Mg3Se2S (#156); ML-r2SCAN+rVV10; average linear thermal expansivity at room temperature: 5.2 ×10⁻⁶ K⁻¹
Sm3VP2O12 (#14); ML-r2SCAN meta-GGA; average linear thermal expansivity at room temperature: 7.3 ×10⁻⁶ K⁻¹
Ti12Sn3O28(CO4) (#5); ML-r2SCAN, quasi-harmonic to first order; r²SCAN orientation-averaged coefficient of linear thermal expansion at room temperature: 5.2 ×10⁻⁶ K⁻¹
Cu2MgGeO4 (I-42m); ML-r2SCAN+rVV10; average linear thermal expansivity at room temperature: 6.7 ×10⁻⁶ K⁻¹